In place of calculations or measurements, all entries below give a machine-learned model's estimate of what the named method would yield. Some random noise has been added.

Note that the ML-estimated HSE06 binding energy (neutral defects, energy cost of separating the pair) for Sb replacing F next to Ta replacing Ca in cubic calcium fluoride is about 4.58 eV.
Note on the Ag–Pt complex (Ag_{i}–Pt_{i}) in A-La2O3: pairing energy (neutral pair from neutral constituents, isolated defects minus complex) with ML-estimated HSE06 is 1.4 eV.
Our ML-estimated HSE06 estimate of the pair binding energy (neutral pair from neutral constituents, positive if bound) for Si incorporated on the Ga sublattice next to interstitial Zr in cubic GaAs is about 0.3 eV.
The entry for a vacancy of Cd next to Hf on Cd's site in zinc-blende CdTe (F-43m) records the ML-estimated HSE06 pairing energy (neutral defects, energy released on pairing) as 1.8 eV.
